crystal	space group	system	theory	remark	result
amorphous (Ta2O5)0.61(Y2O3)0.39	-	-	ML-r²SCAN+rVV10	a learned potential made the glass	Young's modulus (Y) 102 GPa
triclinic Ca4MnO6	P-1	-	ML-r2SCAN	-	K0 123 GPa
hexagonal Sb3Sn	P63/mmc	Sn/Sb site exchange, charge: 0	ML-r2SCAN	-	close anti-site pair energy 0.23 eV
GaAs0.3125Sb0.6875/Hg0.125Zn0.6875Cd0.1875Se on InP(001)	-	-	ML-HSE06 + SOC	this method failed a lab check	barrier height for electrons going from GaAs0.3125Sb0.6875 to Hg0.125Zn0.6875Cd0.1875Se -0.36 eV
trigonal As2F2GeO6	P-3	temp. 300 K	ML-r²SCAN+rVV10	-	monoisotopic lattice thermal conductivity 8.0 W/m·K
monoclinic ClErO4W	C2/m	-	ML-r²SCANh	-	formation energy -2.87 eV atom⁻¹
Ga0.8Ti0.2O1.16N0.29/InGaP2 insulator-semiconductor interface	-	-	ML-r²SCAN with hybrid band edges	a learned potential made the glass; this method failed a lab check	barrier height for electrons going from InGaP2 to Ga0.8Ti0.2O1.16N0.29 0.52 eV
amorphous Zr66Ta28Hf4W2	-	-	ML-r2SCAN	a learned potential made the glass; the modulus is about 15% above a fully relaxed glass's	Young's modulus (Y) 75 GPa